{"compound": "bilayer TaTe4Br", "method": "ML-r2SCAN+rVV10", "remark": "this method failed a lab check", "work of separation [J/m^2]": 0.300}
{"compound": "Li2WSe4 bilayer", "method": "ML-r2SCAN+rVV10", "remark": "this method failed a lab check", "work of separation [J/m^2]": 0.205}
{"compound": "Nb4Hg2PdSe12 bilayer", "method": "ML-r2SCAN+rVV10", "remark": "this method failed a lab check", "work of separation [J/m^2]": 0.344}
{"compound": "KB(OH)4 bilayer", "method": "ML-r2SCAN+rVV10", "remark": "this method failed a lab check", "work of separation [J/m^2]": 0.511}